Read every value below as a machine-learned estimate of what the stated method would give, not as a calculation or measurement. Some random noise has been added.

What does ML-predicted r²SCAN give for the relaxed work of separation (impurity left on the energetically preferred surface) of W (110) on IrO₂ (100) with an amount of nitrogen equivalent to 0.92 ML between them (remark: not checked against measurements)? about 2.4 J/m².
The ML-predicted HSE value of the binding energy of the complex (positive means attraction) for neutral pair from neutral constituents for the zirconium-titanium pair (Zr(Si)–Ti(i)) in Si-I is 1.4 eV.
Within ML-predicted HSE, the neutral binding energy (referenced to the two isolated neutral defects, positive if pairing is favoured) for substitutional chlorine on the S site and chlorine at a site normally held by S side by side in monolayer WS₂ comes to 1.3 eV.
The ML-predicted r²SCAN data give the solute segregation energy (energy with the dopant at its preferred interface site less that with it in the semiconductor) for the zinc-on-Si substitution at the junction of Nb₃Pt and Si (001) (remark: an idealized interface) as -2.5 eV.
For reference, the ML-predicted HSE vacancy-dopant cluster binding energy (amount by which the neutral cluster lies below all its isolated neutral parts) for the Sb2SV complex in diamond cubic Si (Fd-3m) is about 5.9 eV.
Note on tin on the Si sublattice at the buried interface of Zn-covered Si (110) (remark: an idealized interface): segregation energy (best interface site versus semiconductor bulk, negative values favour pile-up) with ML-predicted r²SCAN is -0.49 eV.
When an overlayer of In (101) on VC (110) with carbon impurities at 1.0e15 cm⁻² at the buried interface (remark: not checked against measurements) is treated with ML-predicted r²SCAN, the relaxed separation work is about 0.52 J/m².
Density functional theory with ML-predicted HSE puts the trapping energy (energy released when the neutral cluster binds one more neutral interstitial) for manganese at an interstitial site bound to the vacancy-centred As4V cluster in diamond cubic Si (Fd-3m) at 1.87 eV.
In this work, the work of separation (relaxed separated slabs minus the joined interface, per unit area, with the impurity on its preferred side) for the TiN (001)-on-tungsten carbide-type TaN (10-10) interface carrying carbon at 7.1 atoms per nm² (remark: this method has passed no lab check, and failed one on pairs that react) at the ML-predicted r²SCAN+rVV10 level is about 1.2 J/m².
With exchange and correlation described by ML-predicted r²SCAN, the work of adhesion (energy per area to part the interface into relaxed surfaces, leaving the impurity where the energy is lower) for the Rh (111)/LiF (110) junction incorporating silicon at an areal density of 3.8 nm^-2 (remark: not checked against measurements) is 0.49 J/m².
The short answer is that the ML-predicted r²SCAN interfacial dopant segregation energy for palladium at an interstitial site at the buried interface of Zr₃Au-covered Si (110) (remark: an idealized interface) is -1.87 eV.
As for a substitutional gallium atom at the boundary between Si (111) and a film of Y (remark: an idealized interface), the minimum segregation energy (interface minus semiconductor interior, at the most favourable site) with ML-predicted r²SCAN comes out at -1.6 eV.
With exchange and correlation described by ML-predicted r²SCAN+rVV10, the work of separation (relaxed, with the impurity staying on whichever surface gives the lower energy) for Au (001) on CaMoO₄ (001) with hydrogen at an areal density of 11.1 nm^-2 trapped beneath the film (remark: this method failed a lab check: a work of adhesion's change between two substrates) is 0.44 J/m².
